# A fitted model's guesses for known or invented materials (not first-principles results)

ML-r²SCAN+rVV10 and r²SCAN run on In5LiBa5Se4S9 (P2) finished: maximum piezoelectric coupling k² for the thickness mode = 0.5 %
ML-r2SCAN run on La4B2Se9 (P1) finished: maximum piezoelectric coupling k² for the thickness mode = 2.4 %
ML-r2SCAN run on La4Ca2O9 (P1) finished: maximum piezoelectric coupling k² for the thickness mode = 1.4 %
ML-r²SCAN+rVV10 and r²SCAN run on BiMg2CaN (P3m1) finished: maximum piezoelectric coupling k² for the thickness mode = 0.8 %
ML-r2SCAN run on RbTaB2O6 (Pmn21) finished: maximum piezoelectric coupling k² for the thickness mode = 1.5 %
ML-r²SCAN+rVV10 and r²SCAN run on NaH4AsO8Se (P21) finished: maximum piezoelectric coupling k² for the thickness mode = 5.0 %
ML-r2SCAN run on GaBiSe3 (R3c) finished: maximum piezoelectric coupling k² for the thickness mode = 15.5 %
ML-r²SCAN+U and HSE06 run on ZnTlAlO4 (P21) finished: maximum piezoelectric coupling k² for the thickness mode = 3.2 %
ML-r2SCAN run on Al6Ca4O12Se (I-43m) finished: maximum piezoelectric coupling k² for the thickness mode = 3.1 %
ML-r2SCAN run on ZnSiAsP (I212121) finished: maximum piezoelectric coupling k² for the thickness mode = 0.1 %
ML-r²SCAN+U and HSE06 run on Ca6Te5O15 (R32) finished: maximum piezoelectric coupling k² for the thickness mode = 0.6 %
ML-r²SCAN+rVV10 and r²SCAN run on MgSrBaP2 (Cmc21) finished: maximum piezoelectric coupling k² for the thickness mode = 5.4 %
ML-r2SCAN run on Ba5Se4O (R3m) finished: maximum piezoelectric coupling k² for the thickness mode = 1.5 %
ML-r2SCAN run on TaO5V (Pna21) finished: maximum piezoelectric coupling k² for the thickness mode = 0.9 %
ML-r²SCAN+U and HSE06 run on Mo2LaCaO8 (I-4) finished: maximum piezoelectric coupling k² for the thickness mode = 0.3 %
ML-r2SCAN run on V3CaCsO9 (P-6c2) finished: maximum piezoelectric coupling k² for the thickness mode = 0.2 %